Surrogate-model predictions

Q: What does ML-predicted r2SCAN+rVV10 give for K(110) on Ta-ended TaB2(0001) (aluminium diboride structure) (remark: this method has passed no lab check, and failed one on pairs that react)?
A: The work of separation W_sep is 0.87 J/m^2.

Task: estimate the ML-predicted r2SCAN+rVV10 result for R-3m As(0001) on Fm-3m HfC(100).
Answer: work of separation W_sep 0.86 J/m^2

Q: What does ML-predicted r2SCAN+rVV10 give for Rh(001)/scheelite-type BaWO₄(101) (remark: this method failed a lab check: a work of adhesion's change between two substrates)?
A: The work of separation W_sep is 0.86 J/m^2.

Task: estimate the ML-predicted r2SCAN+rVV10 result for I41md TaAs(103) on Pnma Cr3C(001).
Answer: work of separation W_sep 4.11 J/m^2

Task: estimate the ML-predicted r2SCAN+rVV10 result for Fm-3m Pt(111) on Pbcm TlF(100) (remark: this method failed a lab check: work of separation).
Answer: work of separation W_sep 1.04 J/m^2

Q: What does ML-predicted r2SCAN+rVV10 give for Ir(111)/CuAl2-type Ta₂Si(112) (remark: this method has passed no lab check, and failed one on pairs that react)?
A: The work of separation W_sep is 5.09 J/m^2.

Q: What does ML-predicted r2SCAN+rVV10 give for D03 Fe₃Al(100) deposited on cubic LaMg(100)?
A: The work of separation W_sep is 2.5 J/m^2.

Q: What does ML-predicted r2SCAN+rVV10 give for orthorhombic Zr₂Se(100) deposited on CsCl-type TmTl(110)?
A: The work of separation W_sep is 1.8 J/m^2.

Task: estimate the ML-predicted r2SCAN+rVV10 result for fcc Cu(100) deposited on tetragonal Ta₂B(001).
Answer: work of separation W_sep 4.35 J/m^2

Task: estimate the ML-predicted r2SCAN+rVV10 result for hexagonal CuS(0001) deposited on trigonal HfTe₂(0001).
Answer: work of separation W_sep 0.59 J/m^2

Q: What does ML-predicted r2SCAN+rVV10 give for δ-ZnCl₂(100) deposited on post-perovskite CaPtO₃(010)?
A: The work of separation W_sep is 2.26 J/m^2.

Q: What does ML-predicted r2SCAN+rVV10 give for tetragonal Ba₂SnO₄(001) deposited on cubic RbF(100)?
A: The work of separation W_sep is 0.76 J/m^2.